Machine-learning estimates, not calculations

zircon-type ZrSiO4, gallium hopping between interstitial positions, q = +3 | surrogate hybrid DFT (HSE06) | migration barrier: 0.32 eV